Machine-learning estimates for materials that may not exist (not calculations):

K$_{2}$Na$_{2}$SiHg$_{2}$GeS$_{8}$ (space group Cc) / ML-r²SCAN / electronic contribution to the dielectric constant from r2SCAN: 4.50
neodymium titanium vanadium oxide (Nd$_{2}$TiVO$_{6}$) (space group P$\bar{1}$) / ML-r²SCAN / electronic contribution to the dielectric constant from r2SCAN: 7.28
RuTeO (space group P2$_{1}$3) / ML-r²SCAN / electronic contribution to the dielectric constant from r2SCAN: 17.6
molybdenum vanadium oxide (MoV$_{3}$O$_{9}$) (space group P4/ncc) / ML-HSE06, on the structure from r2SCAN+U / high-frequency relative permittivity: 4.14
Th4Sn2S3N6 (space group Immm) / ML-r²SCAN / high-frequency relative permittivity: 7.84
In$_{4}$Mn$_{2}$CF$_{7}$ (space group I4/mmm) / ML-HSE06 / high-frequency relative permittivity: 4.60
zirconium tin selenide (ZrSnSe$_{3}$) (space group Pnma) / ML-r2SCAN and r2SCAN+rVV10 / high-frequency relative permittivity: 10.2
CsZr2Sb3O12 (space group R-3c) / ML-r²SCAN / electronic contribution to the dielectric constant from r2SCAN: 3.31
Sr$_{9}$Si$_{2}$Ge$_{4}$O$_{21}$ (space group P$\bar{1}$) / ML-HSE06 / high-frequency relative permittivity: 2.96
CaCu4TiO(PO4)4 (space group P4212) / ML-HSE06 / high-frequency relative permittivity: 3.18
ThZn$_{4}$La$_{2}$O$_{4}$S$_{5}$ (space group P$\bar{4}$m2) / ML-r2SCANh / high-frequency relative permittivity: 5.21
Ti4MnV2O13 (space group P21) / ML-HSE06 / high-frequency relative permittivity: 5.83
BaZn(SO4)2 (space group Cm) / ML-r²SCAN / high-frequency relative permittivity: 2.66
MgCa$_{2}$SrC$_{4}$O$_{12}$ (space group P$\bar{1}$) / ML-r²SCAN / electronic contribution to the dielectric constant from r2SCAN: 2.66
titanium tungsten oxide (Ti$_{7}$W$_{4}$O$_{22}$) (space group P2$_{1}$/m) / ML-r2SCAN+U and HSE06 / high-frequency relative permittivity: 7.24
ThZnK$_{2}$Se$_{3}$S (space group Cm) / ML-r²SCAN / electronic contribution to the dielectric constant from r2SCAN: 4.94
SnHgAg$_{2}$TeSe$_{3}$ (space group P1) / ML-HSE06 / high-frequency relative permittivity: 9.0
selenium trioxide (space group R$\bar{3}$c) / ML-r²SCAN / high-frequency relative permittivity: 6.16
sodium manganese vanadium oxide (NaMnVO$_{4}$) (space group Pnma) / ML-HSE06 / high-frequency relative permittivity: 3.68
potassium nickel carbide (K$_{6}$NiC$_{8}$) (space group I4/mmm) / ML-r²SCAN / electronic contribution to the dielectric constant from r2SCAN: 3.19
rubidium uranium zirconium oxide (Rb$_{2}$U$_{3}$ZrO$_{12}$) (space group R$\bar{3}$m) / ML-r2SCAN+U and HSE06 / high-frequency relative permittivity: 3.66
iron gallium chromium oxide (Fe$_{2}$GaCrO$_{6}$) (space group R3) / ML-r2SCAN+U and HSE06 / high-frequency relative permittivity: 5.26
Ba$_{2}$BRhO$_{5}$ (space group C2/m) / ML-r²SCAN / high-frequency relative permittivity: 4.63
Rb2SnI4 (space group Cmce) / ML-r²SCAN / electronic contribution to the dielectric constant from r2SCAN: 4.67
BiCd$_{2}$Al$_{2}$NbCa$_{2}$O$_{12}$ (space group P2$_{1}$/c) / ML-r²SCAN / electronic contribution to the dielectric constant from r2SCAN: 4.85
NbAg$_{3}$Se$_{3}$S (space group R3m) / ML-HSE06 / high-frequency relative permittivity: 4.93
calcium molybdenum tungsten oxide (CaMo$_{3}$WO$_{12}$) (space group P2$_{1}$) / ML-HSE06, on the structure from r2SCAN+U / high-frequency relative permittivity: 4.94
rubidium lutetium selenide (RbLuSe$_{2}$) (space group R$\bar{3}$m) / ML-r2SCAN and r2SCAN+rVV10 / high-frequency relative permittivity: 5.02
TmAcCs$_{2}$CO$_{6}$ (space group P2$_{1}$/c) / ML-r²SCAN / high-frequency relative permittivity: 3.31
Au$_{2}$SiSe$_{3}$ (space group Cc) / ML-r²SCAN / high-frequency relative permittivity: 8.0
GdBiS3 (space group R3c) / ML-HSE06 / high-frequency relative permittivity: 8.1
Tl$_{6}$U$_{2}$Sc$_{6}$MgS$_{16}$ (space group P2$_{1}$/c) / ML-r²SCAN / electronic contribution to the dielectric constant from r2SCAN: 8.3